Approximate values from a learned model for known or invented materials:

ML-r2SCAN with HSE06 band edges predicts that Be on B's site in AgHg2BS4 (space group Pmn21) (in the growth that favours it most) (remark: further charges may be stable) has a formation energy at the VBM for charge state -1 of 1.33 eV. ML-r2SCAN with HSE06 band edges predicts that V$_{\mathrm{Hf}}$ in Hf$_{21}$Ti$_{3}$SiO$_{50}$ (space group No. 13) (growth conditions giving the lowest defect formation energy) (remark: further charges may be stable) has a formation energy at the VBM for charge state -1 of 7.77 eV. ML-r2SCAN with HSE06 band edges gives C$_{\mathrm{As}}$ in Na$_{2}$Mg$_{2}$AsP (space group No. 2) (growth conditions giving the lowest defect formation energy) (remark: further charges may be stable) a formation energy at the VBM for charge state -1 of 3.29 eV. ML-r2SCAN+rVV10 with HSE06 band edges predicts that interstitial As in B4Sb3As (space group I-42m) (in the growth that favours it most) (remark: further charges may be stable) has a formation energy at the VBM for charge state -1 of 6.55 eV. ML-r2SCAN with HSE06 band edges predicts that As vacancy in CsTaAs2 (space group I-42d) (in the growth that favours it most) (remark: further charges may be stable) has a formation energy at the VBM for charge state -1 of 3.45 eV. ML-r2SCAN+rVV10 with HSE06 band edges predicts that Li$_{\mathrm{Sr}}$ in Sr$_{2}$CaP$_{2}$ (space group No. 72) (growth conditions giving the lowest defect formation energy) (remark: further charges may be stable) has a formation energy at the VBM for charge state -1 of 1.98 eV. ML-r2SCAN+rVV10 with HSE06 band edges gives Eu$_{\mathrm{La}}$ in La$_{2}$CaZnTe$_{5}$ (space group No. 36) (growth conditions giving the lowest defect formation energy) (remark: further charges may be stable) a formation energy at the VBM for charge state -1 of 0.99 eV. ML-r2SCAN with HSE06 band edges gives Mn$_{\mathrm{Si}}$ in distrontium silicide (space group No. 62) (growth conditions giving the lowest defect formation energy) (remark: further charges may be stable) a formation energy at the VBM for charge state -1 of 1.30 eV. ML-r2SCAN+rVV10 with HSE06 band edges gives C$_{\mathrm{P}}$ in Sr$_{2}$PAlSe$_{5}$ (space group No. 36) (growth conditions giving the lowest defect formation energy) (remark: further charges may be stable) a formation energy at the VBM for charge state -1 of 3.26 eV. ML-r2SCAN with HSE06 band edges gives Y$_{\mathrm{Cu}}$ in YCuS$_{2}$ (space group No. 62) (growth conditions giving the lowest defect formation energy) (remark: further charges may be stable) a formation energy at the VBM for charge state -1 of 7.39 eV. ML-r2SCAN+rVV10 with HSE06 band edges gives Sb$_{\mathrm{Se}}$ in Mg$_{2}$P$_{2}$Se$_{6}$ (space group No. 148) (growth conditions giving the lowest defect formation energy) (remark: further charges may be stable) a formation energy at the VBM for charge state -1 of 3.51 eV. ML-r2SCAN with HSE06 band edges gives V$_{\mathrm{La}}$ in LaTeF (space group No. 194) (growth conditions giving the lowest defect formation energy) (remark: further charges may be stable) a formation energy at the VBM for charge state -1 of 4.17 eV. ML-r2SCAN with HSE06 band edges gives V$_{\mathrm{Sc}}$ in GdSc(BO$_{3}$)$_{2}$ (space group No. 148) (growth conditions giving the lowest defect formation energy) (remark: further charges may be stable) a formation energy at the VBM for charge state -1 of 7.99 eV. ML-r2SCAN+rVV10 with HSE06 band edges gives V$_{\mathrm{Ca}}$ in calcium telluride (space group No. 225) (growth conditions giving the lowest defect formation energy) (remark: further charges may be stable) a formation energy at the VBM for charge state -1 of 2.40 eV. ML-r2SCAN with HSE06 band edges predicts that V$_{\mathrm{In}}$ in In$_{2}$CuAsS$_{4}$ (space group No. 82) (growth conditions giving the lowest defect formation energy) (remark: further charges may be stable) has a formation energy at the VBM for charge state -1 of 2.31 eV. ML-r2SCAN with HSE06 band edges predicts that Co$_{\mathrm{Ge}}$ in copper cadmium germanium sulfide (space group No. 31) (growth conditions giving the lowest defect formation energy) (remark: further charges may be stable) has a formation energy at the VBM for charge state -1 of 1.87 eV. ML-r2SCAN with HSE06 band edges gives O vacancy in Ba4Mg2Ta2SnO13 (space group P63/m) (in the growth that favours it most) (remark: further charges may be stable) a formation energy at the VBM for charge state -1 of 7.11 eV. ML-r2SCAN with HSE06 band edges gives B$_{\mathrm{Ge}}$ in SrCa$_{3}$Ge$_{2}$ (space group No. 26) (growth conditions giving the lowest defect formation energy) (remark: further charges may be stable) a formation energy at the VBM for charge state -1 of 2.39 eV. ML-r2SCAN+rVV10 with HSE06 band edges gives Mg incorporated on the Sm sublattice in NaSmSe2 (space group R-3m, no. 166) (under the most favorable growth conditions for the defect) (remark: further charges may be stable) a formation energy at the VBM for charge state -1 of 1.31 eV. ML-r2SCAN with HSE06 band edges predicts that C$_{\mathrm{O}}$ in La$_{6}$WO$_{12}$ (space group No. 148) (growth conditions giving the lowest defect formation energy) (remark: further charges may be stable) has a formation energy at the VBM for charge state -1 of 6.87 eV. ML-r2SCAN with HSE06 band edges gives Ni on Ga's site in GaAl3As4 (space group P-43m) (in the growth that favours it most) (remark: further charges may be stable) a formation energy at the VBM for charge state -1 of 2.47 eV. ML-r2SCAN+rVV10 with HSE06 band edges predicts that Tl$_{\mathrm{S}}$ in Tl$_{4}$Se$_{3}$S$_{3}$ (space group No. 206) (growth conditions giving the lowest defect formation energy) (remark: further charges may be stable) has a formation energy at the VBM for charge state -1 of 1.80 eV. ML-r2SCAN with HSE06 band edges gives V$_{\mathrm{Te}}$ in barium ditelluride (space group No. 96) (growth conditions giving the lowest defect formation energy) (remark: further charges may be stable) a formation energy at the VBM for charge state -1 of 2.05 eV. ML-r2SCAN+rVV10 with HSE06 band edges gives N$_{\mathrm{Se}}$ in In$_{3}$AsSe$_{6}$ (space group No. 2) (growth conditions giving the lowest defect formation energy) (remark: further charges may be stable) a formation energy at the VBM for charge state -1 of 3.51 eV.